Machine-learning estimates, not calculations

| Crystal | Symmetry | System | Theory | Result |
|---|---|---|---|---|
| monoclinic HfO2 | - | La on Hf's site next to P on Hf's site | ML-estimated HSE06 | binding energy at E_F = mid-gap 0.92 eV |
| wurtzite aluminum nitride | - | nickel interstitial neighboring the vanadium interstitial | estimated HSE06 | pair binding energy for (Ni_{i}–vanadium_{i})⁰ formed from Ni_{i}⁰ + vanadium_{i}⁰ (> 0 is attractive) 0.76 eV |
| 4H-SiC | - | Si at a site normally held by C and a single Ba atom replacing Si on neighbouring sites | ML-estimated HSE06 | charge-conserving binding energy for Ba_Si(+1) + Si_C(+1) → Ba_Si–Si_C(+2) 2.47 eV |
| wurtzite GaN | - | vacant Ga site beside the Ga vacancy | estimated HSE06 | neutral binding energy 1.22 eV |
| molybdenite (MoS2) | P63/mmc | C-on-S substitution and a single Zn atom replacing Mo on neighbouring sites | ML-estimated HSE06 | binding energy in the neutral charge state 1.11 eV |
| β-Ga2O3 | - | scandium atom occupying a gallium site paired with a gallium vacancy | ML-estimated HSE06 | neutral binding energy 0 eV |
| diamond cubic Si | Fd-3m | one Cl atom in an interstitial position in the first coordination shell of the Na interstitial | ML-predicted HSE06 | energy released by the reaction Cl_i(0) + Na_i(+1) + e⁻ → Cl_i–Na_i(0) 0.6 eV |
| alpha-Al2O3 | - | S on the O site paired with Zn at an Al site | ML-predicted HSE06 | binding energy (positive if they attract) (between neutral defects) 1.69 eV |
| hexagonal La2O3 | - | Te on O's site next to Zr on La's site | ML-predicted HSE06 | charge-neutral pair binding energy 0.91 eV |